These calculated values have been blurred a little, so none is exact

beta-Si3N4, C on Si's site next to P on Si's site | approximate HSE06 (remark: C_Si–P_Si(-5) can rearrange into a lower defect; C_Si–P_Si(-5) has rearranged away from the named sites; the host may rearrange around C_Si–P_Si(-5); C_Si–P_Si(-5) may not be converged; some electrons of C_Si–P_Si(-5) may be the host's own; some electrons of P_Si(-3) may be the host's own) | binding energy for C_Si(-2) + P_Si(-3) → C_Si–P_Si(-5): 0.19 eV